Neural-network predictions for known or invented materials:

1. ScAlN2(100) (Pmc2_1) [wurtzite (11-20)]/Ag2BaSnS4(100) (I222) heterostructure: ML-r²SCAN+rVV10 with HSE06 band edges valence offset (film less substrate) -1.24 eV